Machine-learning estimates, not calculations

germanium, C_Ge-C_i complex by ML-HSE06 => energy released by the reaction C_Ge(0) + C_i(-1) → C_Ge–C_i(-1) 1.43 eV
In2O3 (Ia-3), Ti migration by the interstitial mechanism, bixbyite, charge +2 by ML-HSE06 => activation energy for migration 1.45 eV
wurtzite GaN (P63mc), substitutional Na on the Ga site and the Li interstitial on neighbouring sites by surrogate HSE06 => binding energy (positive if they attract) (Na_Ga(-2) + Li_i(+1) → Na_Ga–Li_i(-1)) 1.39 eV
α-Al2O3 (R-3c), first-neighbour pair formed by one C atom in place of a host O atom and substitutional Lu on the Al site by surrogate HSE06 => E_B (neutral) 0.24 eV
bulk 2H-WS2, complex of a Fe_W substitution and a vacancy on the W site by ML-estimated HSE06 => fixed-charge binding energy (q = -3) -0.01 eV
2H-MoS2 (P63/mmc), complex of a H_i interstitial and an extra, interstitial O atom by surrogate HSE06 => binding energy for E_F pinned at the conduction band's bottom 0.27 eV
litharge-type SnO, Cr interstitial in the +1 charge state by surrogate HSE06 => migration energy 0.71 eV
cuprite Cu2O, nearest-neighbor pair of a copper interstitial and interstitial beryllium by estimated HSE06 (remark: shallow levels aren't counted) => thermodynamic +2/+1 level above the valence band 0.25 eV
AlN (P63mc), Ge migration by the interstitial mechanism, wurtzite, charge +2 by ML-HSE06 => activation energy for migration 1.23 eV
NiSi2 (Fm-3m), In(Si) diffusing via V(Si), fluorite-type by ML-r2SCAN => migration barrier 1.97 eV
CuAu-I ordered InGaAs2 (P-4m2), single Cl interstitial adjacent to K substituting for In, an ordered alloy by ML-predicted HSE06 (remark: shallow levels aren't counted) => depth of the +1/0 level below the CBM 0.56 eV
zinc-blende GaAs (F-43m), S_As-Mn_i complex by ML-estimated HSE06 (remark: shallow levels aren't counted) => ε(+2/+1) referenced to the valence band edge 0.48 eV
α-quartz SiO2, interstitial Be next to interstitial Cu by estimated HSE06 => binding energy (positive if they attract) (Be_i(0) + Cu_i(+1) → Be_i–Cu_i(+1)) 2.07 eV
4H-SiC, 1NN complex of the O-on-Si substitution with the F interstitial by ML-HSE06 => binding energy, neutral complex from neutral partners 3.84 eV
ZnS, Li_Zn + V_Zn complex, q = -3, zinc-blende by ML-r2SCAN => kinetic barrier to long-range diffusion 1.14 eV
HfO2 (Pca21), As on Hf's site next to Y on Hf's site by estimated HSE06 (remark: shallow levels aren't counted) => transition level above valence band (-2/-4) 5 eV